Q: What does ML-r2SCAN+rVV10 give for melt-quenched amorphous Hf24.5Ca13.2O62.3 (remark: a learned potential made the glass)?
A: The density (d) is 7.34 g/cc.

Q: What does ML-r2SCAN+rVV10 give for melt-quenched amorphous Sn20.1Al9Ga6.8O64 (remark: a learned potential made the glass)?
A: The density (d) is 5.74 g/cc.

Q: What does ML-r2SCAN+rVV10 give for melt-quenched amorphous Zr29Na8.7O62.3 (remark: a learned potential made the glass)?
A: The density (d) is 4.98 g/cc.

Q: What does ML-r2SCAN+rVV10 give for amorphous Ge49As25Se26 (remark: a learned potential made the glass)?
A: The density (d) is 4.93 g/cc.

Q: What does ML-r2SCAN give for amorphous Ni46P27B27 (remark: a learned potential made the glass)?
A: The density (d) is 5.85 g/cc.

Task: estimate the ML-r2SCAN+rVV10 result for melt-quenched amorphous Hf25.5Si4.4Y4.1O66 (remark: a learned potential made the glass).
Answer: density (d) 8.11 g/cc

Q: What does ML-r2SCAN+rVV10 give for amorphous Ir44Al33Si23 oxide (remark: a learned potential made the glass)?
A: The density (d) is 5.45 g/cc.

Q: What does ML-r2SCAN+rVV10 give for melt-quenched amorphous Si36.8Ca4.5O20N38.7 (remark: a learned potential made the glass)?
A: The density (d) is 2.87 g/cc.

Q: What does ML-r2SCAN+rVV10 give for melt-quenched amorphous germanium-antimony-tellurium (6 at.% Ge, 50 at.% Sb and 44 at.% Te) (remark: a learned potential made the glass)?
A: The density (d) is 5.93 g/cc.

Task: estimate the ML-r2SCAN+rVV10 result for melt-quenched amorphous Ti16.4Si13.7La8O41.5N20.4 (remark: a learned potential made the glass).
Answer: density (d) 4.25 g/cc

Q: What does ML-r2SCAN+rVV10 give for melt-quenched amorphous germanium-arsenic-tellurium (7 at.% Ge, 35 at.% As and 58 at.% Te) (remark: a learned potential made the glass)?
A: The density (d) is 5.34 g/cc.

Task: estimate the ML-r2SCAN+rVV10 result for amorphous Ta47Hf45P8 oxide (remark: a learned potential made the glass).
Answer: density (d) 7.82 g/cc

Q: What does ML-r2SCAN+rVV10 give for melt-quenched amorphous Si22.7Al8.1Zn5.9O63.4 (remark: a learned potential made the glass)?
A: The density (d) is 2.71 g/cc.

Task: estimate the ML-r2SCAN+rVV10 result for melt-quenched amorphous tungsten-indium-silicon (37 at.% W, 14 at.% In and 49 at.% Si) (remark: a learned potential made the glass).
Answer: density (d) 10.09 g/cc

Task: estimate the ML-r2SCAN+rVV10 result for melt-quenched amorphous Ta21.6Y6.5Zr2.8O69.2 (remark: a learned potential made the glass).
Answer: density (d) 7.21 g/cc

Q: What does ML-r2SCAN+rVV10 give for amorphous As6Se72S22 (remark: a learned potential made the glass)?
A: The density (d) is 3.75 g/cc.